Machine-learning estimates, not calculations

| compound | symmetry | system | theory | remark | result |
|---|---|---|---|---|---|
| monoclinic HfO2 | - | extra, interstitial manganese atom beside a Fe_i interstitial | ML-HSE06 | - | energy gain upon Fe_i(+3) + Mn_i(+4) → Fe_i–Mn_i(+7) -1.94 eV |
| alpha-quartz GeO2 | - | one Si atom in place of a host O atom and the Sc_Ge substitutional defect on neighbouring sites | surrogate HSE06 | - | fixed-charge binding energy (q = -2) -0.44 eV |
| zinc-blende ZnTe | - | nearest-neighbor pair of a N atom at an interstitial site and Li replacing a Zn atom | ML-predicted HSE06 | shallow levels aren't counted | -1/-2 level relative to the VBM 1.05 eV |
| zinc-blende SiGe | F-43m | Se on Si's site next to interstitial Ge, an ordered alloy | ML-predicted HSE06 | - | energy released by the reaction Se_Si(+1) + Ge_i(0) → Se_Si–Ge_i(+1) 0.55 eV |
| monoclinic ZrO2 | - | complex of a calcium atom occupying a zirconium site and indium on the zirconium site | estimated HSE06 | shallow levels aren't counted | 0/-1 charge-state transition energy above the VBM 0.84 eV |
| 4H-SiC | P63mc | Zn on the Si site beside substitutional P on the Si sublattice | ML-estimated HSE06 | shallow levels aren't counted | +1/0 charge-state transition energy above the VBM 0.03 eV |
| HfSiO4 | I41/amd | one La atom in place of a host Hf atom as a nearest neighbour of Sr at a site normally held by Hf | estimated HSE06 | shallow levels aren't counted | thermodynamic charge transition level (0/-1) from the valence band 0.67 eV |
| silicon | - | substitutional Se on the Si site as a nearest neighbour of Sb substituting for Si | ML-HSE06 | - | binding energy (attraction positive) for Sb_Si(+1) + Se_Si(0) → Sb_Si–Se_Si(+1) 0.65 eV |
| θ-Al2O3 | - | complex of substitutional N on the O sublattice and Ta on the Al site | ML-estimated HSE06 | shallow levels aren't counted | thermodynamic charge transition level (+2/+1) from the valence band 0.59 eV |
| 2H-WSe2 | P63/mmc | complex of scandium replacing a tungsten atom and the tungsten vacancy | surrogate HSE06 | - | binding energy for Sc_W(-1) + v_W(-1) → Sc_W–v_W(-2) 0.92 eV |
| anatase TiO2 | I41/amd | extra, interstitial C atom paired with a F interstitial | ML-estimated HSE06 | - | binding energy of the neutral pair 2.85 eV |
| low quartz (SiO2) | - | Li_Si substitution paired with Zr substituting for Si | estimated HSE06 | shallow levels aren't counted | distance of the +1/0 level below the conduction band 6.21 eV |
| wurtzite ZnO | - | interstitial C atom and Co at an interstitial site on neighbouring sites | ML-predicted HSE06 | shallow levels aren't counted | +2/+1 level, VBM-referenced 1.32 eV |
| Hf0.5Zr0.5O2 in hafnia's polar orthorhombic form, with Hf and Zr in alternate (001) planes | - | first-neighbour pair formed by a single Sb atom replacing Zr and the Al-on-Hf substitution | surrogate HSE06 | - | binding energy associated with Al_Hf(-1) + Sb_Zr(-2) → Al_Hf–Sb_Zr(-3) 0.03 eV |
| germanium | - | interstitial F next to interstitial N | estimated HSE06 | - | binding energy, neutral complex from neutral partners 1.59 eV |
| wurtzite GaN | - | Se on the N sublattice in the first coordination shell of Ni substituting for Ga | ML-predicted HSE06 | - | energy gain upon Ni_Ga(-1) + Se_N(+1) → Ni_Ga–Se_N(0) 0.92 eV |
| zinc-blende ZnS | - | Na_Zn-F_i complex | ML-predicted HSE06 | - | fixed-charge binding energy (q = -1) 0.59 eV |
| β-Ga2O3 | C2/m | one Mo atom in place of a host Ga atom immediately neighbouring substitutional Al on the Ga site | estimated HSE06 | shallow levels aren't counted | +2/+1 ionization level above the VBM 2.04 eV |
| InGaZnO4 | P2/m | complex of Ta at a site normally held by Zn and substitutional Sb on the Zn site at nearest-neighbour separation, an ordered alloy | estimated HSE06 | - | binding energy evaluated at mid-gap -1.99 eV |
| romarchite (SnO) | - | Re on the Sn sublattice with Cd substituting for Sn as its nearest neighbour | ML-estimated HSE06 | shallow levels aren't counted | +1/0 level, VBM-referenced 0.45 eV |
| c-In2O3 | - | Li at an interstitial site adjacent to a single F interstitial | ML-predicted HSE06 | shallow levels aren't counted | transition level above valence band (+1/0) 0.55 eV |
| zinc-blende GaAs | F-43m | Be_i interstitial beside In at a Ga site | ML-predicted HSE06 | - | neutral complex dissociation energy 0.1 eV |
| rhombohedral YOF | - | interstitial As atom in charge state +1 | ML-estimated HSE06 | - | activation energy for migration 1.45 eV |
| CaF2 | Fm-3m | nearest-neighbour pair of a vacancy on the F sublattice and Ti at a site normally held by Ca | estimated HSE06 | - | binding energy (attraction positive) for Ti_Ca(+2) + v_F(+1) → Ti_Ca–v_F(+3) -0.63 eV |